Estimated by a model fitted to DFT

compound, method, remark, work of separation [J/m²]
rhombohedral Ba3As2O8(0001) on top of rhombohedral AlF3(0001), estimated r2SCAN+rVV10, -, 0.32
Fm-3m CdF2(110) on Fm-3m BaO(100), estimated r2SCAN+rVV10, -, 0.92
I4/mcm Mo2B(001) on I41/amd TiO2(112), estimated r2SCAN+rVV10, this method failed a lab check: work of separation, 2.37
cubic Ag(110) on top of orthorhombic CoGe2(110), estimated r2SCAN+rVV10, -, 2.12
orthorhombic CoB(210) on top of tetragonal AlGaAs2(001) [zincblende (100)], estimated r2SCAN+rVV10, this method failed a lab check: work of separation, 1.74
hexagonal CuI(10-10) on top of tetragonal RbN3(001), estimated r2SCAN+rVV10, -, 0.21
cubic PbS(110) on top of rhombohedral NaYS2(10-14), estimated r2SCAN+rVV10, -, 0.57
orthorhombic HfSi2(001) on top of rhombohedral Mo3Te4(10-11), estimated r2SCAN+rVV10, -, 1.15
tetragonal FeNi(001) on top of orthorhombic RuGa2(010), estimated r2SCAN+rVV10, this method failed a lab check: work of separation, 3.45
SiC(100) (F-43m) on top of cubic TiPtGe(110), estimated r2SCAN+rVV10, -, 4.39
cubic NdHg(100) on top of hexagonal BN(0001), estimated r2SCAN+rVV10, this method failed a lab check: work of separation, 0.34
monoclinic InGa3N4(010) [wurtzite (11-20)] on top of orthorhombic InVO4(011), estimated r2SCAN+rVV10, -, 1.25
I4/m Ta4N5(001) on P42/ncm AuI(001), estimated r2SCAN+rVV10, this method failed a lab check: work of separation, 0.69
tetragonal TiSb2(110) on top of rhombohedral B(10-11), estimated r2SCAN+rVV10, this method failed a lab check: work of separation, 2.7
cubic Rh(111) on top of cubic Au(110), estimated r2SCAN+rVV10, -, 2.93
tetragonal TaO2(100) on top of cubic CoGa(110), estimated r2SCAN+rVV10, -, 1.24